LaMo/a-HfO$_{2}$, with 7 O/nm² at the interface was studied in ML-r²SCAN (remark: a learned potential made the glass; this method failed a lab check), where its effective work function equals 3.28 eV. crystalline CdRh on amorphous HfSiO4 was studied in ML-r²SCAN (remark: a learned potential made the glass; this method failed a lab check), where its effective work function equals 4.75 eV. Mg3Zr on amorphous Al2O3 was studied in ML-r²SCAN (remark: a learned potential made the glass; this method failed a lab check), where its effective work function equals 3.39 eV. Cr3Ru on amorphous ZrO2 was studied in ML-r²SCAN (remark: a learned potential made the glass; this method failed a lab check), where its effective work function equals 4.17 eV. Al$_{3}$Mo/a-Al$_{2}$O$_{3}$, with 4.5 O/nm² at the interface was studied in ML-r²SCAN (remark: a learned potential made the glass; this method failed a lab check), where its effective work function equals 3.77 eV. Zr$_{3}$Ru/a-Al$_{2}$O$_{3}$ was studied in ML-r²SCAN (remark: a learned potential made the glass; this method failed a lab check), where its effective work function equals 3.66 eV. CrRu on amorphous HfO2 was studied in ML-r²SCAN (remark: a learned potential made the glass; this method failed a lab check), where its effective work function equals 4.12 eV. largely disordered SrZr on amorphous Al2O3 with 4.5 O/nm² between them was studied in ML-r²SCAN (remark: a learned potential made the glass; this method failed a lab check), where its effective work function equals 3.09 eV. Ru$_{3}$Ir/a-HfSiO$_{4}$ was studied in ML-r²SCAN (remark: a learned potential made the glass; this method failed a lab check), where its effective work function equals 4.69 eV. Tc$_{3}$Si/a-HfO$_{2}$ was studied in ML-r²SCAN (remark: a learned potential made the glass; this method failed a lab check), where its effective work function equals 4.12 eV. largely disordered Sr$_{3}$Ir/a-Al$_{2}$O$_{3}$ was studied in ML-r²SCAN (remark: a learned potential made the glass; this method failed a lab check), where its effective work function equals 3.15 eV. Within ML-r²SCAN, BaTa/a-HfO$_{2}$ (remark: a learned potential made the glass; this method failed a lab check) is found to have an effective work function of 3.26 eV. Within ML-r²SCAN, crystalline BeAlC$_{2}$/a-HfO$_{2}$, with 7 O/nm² at the interface (remark: a learned potential made the glass; this method failed a lab check) is found to have an effective work function of 4.18 eV. Sr$_{3}$Re/a-SiO$_{2}$ was studied in ML-r²SCAN (remark: a learned potential made the glass; this method failed a lab check), where its effective work function equals 2.87 eV. Pt$_{3}$Bi/a-ZrO$_{2}$ was studied in ML-r²SCAN (remark: a learned potential made the glass; this method failed a lab check), where its effective work function equals 4.58 eV. Within ML-r²SCAN, crystalline W$_{3}$MoN$_{4}$/a-HfSiO$_{4}$ (remark: a learned potential made the glass; this method failed a lab check) is found to have an effective work function of 5.17 eV. AlMo/a-ZrO$_{2}$ was studied in ML-r²SCAN (remark: a learned potential made the glass; this method failed a lab check), where its effective work function equals 3.74 eV. Within ML-r²SCAN, AuRh/a-HfO$_{2}$ (remark: a learned potential made the glass; this method failed a lab check) is found to have an effective work function of 4.90 eV. Within ML-r²SCAN, PdHf/a-ZrO$_{2}$ (remark: a learned potential made the glass; this method failed a lab check) is found to have an effective work function of 3.76 eV. InOs/a-Al$_{2}$O$_{3}$, with 2 O/nm² at the interface was studied in ML-r²SCAN (remark: a learned potential made the glass; this method failed a lab check), where its effective work function equals 4.44 eV. Within ML-r²SCAN, crystalline Au$_{3}$V/a-HfO$_{2}$ (remark: a learned potential made the glass; this method failed a lab check) is found to have an effective work function of 4.55 eV. Within ML-r²SCAN, Ta$_{3}$Hf/a-ZrO$_{2}$ (remark: a learned potential made the glass; this method failed a lab check) is found to have an effective work function of 3.83 eV. largely disordered Rh$_{3}$Y/a-HfSiO$_{4}$, with 2 O/nm² at the interface was studied in ML-r²SCAN (remark: a learned potential made the glass; this method failed a lab check), where its effective work function equals 4.50 eV. Within ML-r²SCAN, largely disordered PtTi/a-HfO$_{2}$ (remark: a learned potential made the glass; this method failed a lab check) is found to have an effective work function of 3.86 eV. crystalline HfTa/a-ZrO$_{2}$ was studied in ML-r²SCAN (remark: a learned potential made the glass; this method failed a lab check), where its effective work function equals 3.63 eV. Within ML-r²SCAN, crystalline W$_{3}$Ir/a-ZrO$_{2}$, with 7 O/nm² at the interface (remark: a learned potential made the glass; this method failed a lab check) is found to have an effective work function of 4.68 eV. crystalline Ni$_{3}$Ir/a-HfSiO$_{4}$, with 2 O/nm² at the interface was studied in ML-r²SCAN (remark: a learned potential made the glass; this method failed a lab check), where its effective work function equals 5.40 eV. crystalline Pt$_{3}$W/a-SiO$_{2}$ was studied in ML-r²SCAN (remark: a learned potential made the glass; this method failed a lab check), where its effective work function equals 5.02 eV. AuMn/a-HfO$_{2}$ was studied in ML-r²SCAN (remark: a learned potential made the glass; this method failed a lab check), where its effective work function equals 4.51 eV. LaRh/a-Al$_{2}$O$_{3}$ was studied in ML-r²SCAN (remark: a learned potential made the glass; this method failed a lab check), where its effective work function equals 3.40 eV. SbIn/a-ZrO$_{2}$ was studied in ML-r²SCAN (remark: a learned potential made the glass; this method failed a lab check), where its effective work function equals 4.17 eV. largely disordered Al$_{3}$Y/a-Al$_{2}$O$_{3}$, with 2 O/nm² at the interface was studied in ML-r²SCAN (remark: a learned potential made the glass; this method failed a lab check), where its effective work function equals 3.39 eV.